trigonal Si₃N₄(10-10)/orthorhombic BaTiO₃(010)
functional: ML-r²SCAN+rVV10
remark: this method failed a lab check
interfacial work of separation: 2.8 J m⁻²

BaS₄SeSnSr₃ (P1), vanadium atom occupying a Ba lattice site, defect formation energy minimized over growth conditions
functional: ML-r²SCAN+rVV10 with HSE06 band edges
remark: further charges may be stable
ΔHf (EF = E_VBM + Eg/2): 1.4 eV